{"formula": "Al16Cr10GaPo", "sg": "P2/m", "xc": "ML-r²SCAN, quasi-harmonic to first order", "direction-averaged linear expansion coefficient α_L(300 K) computed with the r2SCAN functional [ppm/K]": 13.8}
{"formula": "GaInF6", "sg": "P312", "xc": "ML-r2SCAN", "shear modulus [GPa]": 38.5}
{"formula": "Pr6Si2PSe3", "sg": "C2/m, no. 12", "xc": "ML-r2SCAN", "B_0 [GPa]": 69}
{"formula": "TlY5Te4", "sg": "I4/m, no. 87", "case": "Tl–Y antisite pair, charge: 0", "xc": "ML-r2SCAN", "E_f (close antisite pair) [eV]": 2.78}
{"formula": "CrF5", "sg": "Pbcm, no. 57", "xc": "ML-HSE06", "predicted E_g [eV]": 3.00}
{"formula": "LaCd(111) on top of NiCl2(0001)", "xc": "ML-r²SCAN+rVV10 with HSE06 band edges", "remark": "this method failed a lab check", "n-type Schottky barrier height [eV]": 1.17}
{"formula": "Y2Sc6IrB", "sg": "Fm-3m, no. 225", "xc": "ML-r2SCAN", "Drude plasma frequency [eV]": 2.15}
{"formula": "AgLuSe2", "sg": "R-3m, no. 166", "case": "neutral vacant lutetium site, Lu-rich", "xc": "ML-r²SCAN+rVV10", "energy of formation [eV]": 7.31}
{"formula": "Al4GeO4", "sg": "Cmc21, no. 36", "case": "substitutional bromine on the oxygen site", "xc": "ML-r²SCAN with HSE06 band edges", "remark": "further charges may be stable", "(0/+1) charge transition level above the VBM [eV]": 2.86}
{"formula": "CaPb2CdO6", "sg": "R3, no. 146", "xc": "ML-r2SCAN", "E_f [eV per atom]": -1.52}
{"formula": "KBe2AlTe4", "sg": "Pm, no. 6", "case": "aluminum on the beryllium site", "xc": "ML-r²SCAN+rVV10 with HSE06 band edges", "remark": "further charges may be stable", "(0/+1) charge transition level above the VBM [eV]": 1.55}
{"formula": "Ba3Sc3ZnCu2Se9", "sg": "Imm2, no. 44", "xc": "ML-r²SCAN+rVV10", "B_0 [GPa]": 59}
{"formula": "LiZnSn", "sg": "F-43m, no. 216", "xc": "ML-r²SCAN+rVV10", "E_f [eV per atom]": -0.20}
{"formula": "GdMgIn", "sg": "P-62m, no. 189", "case": "(10-10) surface plane", "xc": "ML-r2SCAN", "adsorption energy E_ads of O at the r2SCAN level [eV]": -3.15}
{"formula": "BaSrCa2Te4", "sg": "P2/m, no. 10", "xc": "ML-r²SCAN+rVV10", "B_0 [GPa]": 37.8}
{"formula": "Fe3Ba on a-Al2O3", "xc": "ML-r2SCAN", "remark": "a learned potential made the glass; this method failed a lab check", "effective metal work function [eV]": 3.33}
{"formula": "LiOH(001) on top of Lu2Si2O7(110)", "xc": "ML-r²SCAN+rVV10", "remark": "this method failed a lab check", "ideal work of separation [J m⁻²]": 0.72}
{"formula": "TlFeI3", "sg": "Pnma, no. 62", "case": "(101) surface plane, from the bulk band edges", "xc": "ML-HSE06", "VBM depth below vacuum [eV]": 6.02}
{"formula": "thallium in palladium at 550 K", "xc": "ML-r2SCAN", "GB segregation free energy [eV]": -0.28}
{"formula": "Cu4SnP10", "sg": "R3m", "case": "S on P's site, in the growth that favours it most", "xc": "ML-r²SCAN with HSE06 band edges", "remark": "further charges may be stable", "energy of defect formation with the Fermi level at the gap centre [eV]": 0.62}
{"formula": "amorphous molybdenum-boron-nitrogen (27 at.% Mo, 37 at.% B and 36 at.% N, 3.210 g/cc)", "xc": "ML-r²SCAN+rVV10", "remark": "a learned potential made the glass", "energy of formation from the elements [eV per atom]": -0.37}
{"formula": "AgAsS2", "sg": "Pmn21", "xc": "ML-r²SCAN+rVV10, averaged at 300 K", "average effective mass of holes [m0]": 0.80}
{"formula": "Cr2RhPt2", "sg": "P-3m1, no. 164", "case": "(0001) surface plane", "xc": "ML-r2SCAN", "surface energy σ [J m⁻²]": 1.29}
{"formula": "Pm-3n Mo3Si(110) on P42/mnm SnO2(100)", "xc": "ML-r²SCAN+rVV10", "remark": "this method failed a lab check", "ideal work of separation [J m⁻²]": 3.45}